Zr2MnCoGe2 in Amm2 / ML-DFT (r2SCAN) / direction-averaged coefficient of linear thermal expansion (CLTE) at 300 K: 9.9 ×10⁻⁶ K⁻¹
Zr5Ca3O(010) surface in Cmmm / ML-DFT-PBEsol / surface energy σ: 0.82 J/m^2
amorphous Si64La31Al5 oxide / an ML model of a learned potential / mass density: 3.63 g cm⁻³
VB2(10-12)/ZrC(100) / ML-r²SCAN+rVV10 (remark: this method failed a lab check) / ideal work of separation: 3.61 J/m^2
Cs2TiV2Se6 in C2/m / ML-DFT (r2SCAN) / heat of formation: -1.27 eV per atom
amorphous K2O-doped SiO2 (9.9 mol% K2O) / ML-r²SCAN with HSE06's shift (remark: a learned potential made the glass; this method failed a lab check) / estimated Tauc bandgap E_g: 6.79 eV
amorphous Hf0.8Zr0.2O1.22N0.52 on In2AsP / ML-r²SCAN with hybrid band edges (remark: a learned potential made the glass; this method failed a lab check) / conduction band discontinuity (Hf0.8Zr0.2O1.22N0.52 minus In2AsP): 2.21 eV
Li4GaSbO6(001) surface in C2, from the bulk band edges / ML-DFT (r2SCAN) / IP: 5.43 eV
ThAs (thorium monoarsenide) in R-3m / ML-r²SCAN+rVV10 / heat of formation: -1.52 eV per atom
K4Li3AlTl2Ga2Cl18 in R3m / ML-DFT (r2SCAN) / heat of formation: -1.82 eV per atom
SrPrMgRuO6 in Pc, migration of the Mg vacancy, ion charge: 2, path: the easiest / ML-HSE06 on a learned potential's paths / E_mig: 3.00 eV
MgZrN2 in I41/amd, H(i) defect / ML-hybrid DFT (HSE06) (remark: further charges may be stable) / (+/0) charge transition level above the VBM: 1.61 eV
CsN7Ge3 in Pc / ML-DFT (r2SCAN) / K_0: 57 GPa
film of Sc(0001) on V-ended 211 MAX-type V2AlC(0001) / ML-r²SCAN+rVV10 (remark: this method failed a lab check) / ideal work of separation: 3.72 J/m^2
GaN(0001) covered by Sc3CoC4 / ML-r²SCAN with HSE06 band edges (remark: this method failed a lab check) / Schottky barrier Φ_n: 0.71 eV
BaCaSiB2O7 in Cmm2 / ML-HSEsol / estimated band gap E_g: 7.00 eV